Output of a DFT surrogate (not simulated directly).

With ML-r2SCAN, we obtain for GdO4Y2 (#1) a vibrational free energy (298 K) of 22 meV/atom.
With ML-r2SCAN, we obtain for Ir2La6MgRu (#146) a cohesive energy with spin-orbit coupling of 4.9 eV/atom.